Estimates, from a fitted model

For each compound: ML-estimated lattice constant c [ångströms]; ML-estimated formation enthalpy [eV atom⁻¹]; ML-estimated highest optical phonon frequency [cm⁻¹]; ML-estimated Debye temperature [kelvin]
F6NiTi (space group R-3, #148) = 13.93 -3.06 660 400
intermetallic In6NiSn6 (space group P6/mmm, #191) = 8.44 -0.12 180 198
ZnMo2NiO6 (space group R-3) = 13.36 -1.81 750 446
Mo0.2Nb0.2Ta0.192V0.008Ti0.2W0.2Si2 (space group P6_222, #180) = 8.50 -0.46 420 620
Cl2Cu7F12 (space group P-6, #174) = 5.72 -1.66 600 300
Ge0.29Sn0.71Sb4Te7 (space group P-3m1) = 25.72 -0.17 170 170
Zr6RuSe2 (zirconium ruthenium selenide) (space group P-62m, #189) = 3.656 -0.89 250 308
intermetallic SmMgPd (space group P-62m, #189) = 4.079 -0.67 230 209
FeHg3S4Cl (space group P63mc) = 8.94 -0.45 400 173
Sr0.34Li3Ca0.66MnN3 (space group R-3, #148) = 10.81 -0.76 830 545
Ti5Ga2.1Ge0.9 (titanium gallium germanide) (space group P6_3/mcm, #193) = 4.773 -0.53 360 431
BLu3O9W (space group P6_3, #173) = 5.93 -3.23 1200 371
NaHg2BrO2 (space group P6222) = 9.15 -0.91 590 164
B2NNi2Y (space group I4/mmm, #139) = 10.44 -0.78 980 506
K3B5.7Dy0.3ClO10 (space group R3m, #160) = 9.51 -2.68 1400 458
intermetallic Cu8.229Rh1.625Ni0.7865Pt2.3595 (space group P6_3/m, #176) = 7.58 -0.09 270 304
C6FN6Na3O6Sr2 (space group P6_3/m, #176) = 11.20 -1.34 1900 363
BaV5 (space group P6/mmm) = 4.603 0.18 300 251
intermetallic Co2Ag17 (space group R-3m, #166) = 7.86 0.10 180 226
Rb2BaF4 (space group I4/mmm) = 12.49 -3.43 270 232
Cu8Dy16O57Pt4Sr17 (space group I4/m, #87) = 5.93 -2.85 680 381
Fe1.97Sr0.03O3 (iron strontium oxide) (space group R-3c, #167) = 16.00 -1.74 640 582
CLaRu2Si2 (space group I4/mmm, #139) = 7.42 -0.63 700 390
CsV2AsO8 (space group P-3) = 7.85 -2.12 1000 312